ML-r2SCAN with HSE06 band edges gives P<sub>S</sub> in Y<sub>2</sub>OS<sub>2</sub> (space group #14) (at the allowed chemical potentials that minimize its formation energy) (remark: further charges may be stable) an energy of formation for net charge +2 with the electron chemical potential at the VBM of -0.45 eV.

ML-r2SCAN+rVV10 with HSE06 band edges predicts that Cd<sub>Te</sub> in MgCdTe<sub>2</sub> (space group #26) (at the allowed chemical potentials that minimize its formation energy) (remark: further charges may be stable) has an energy of formation for net charge +2 with the electron chemical potential at the VBM of 0.14 eV.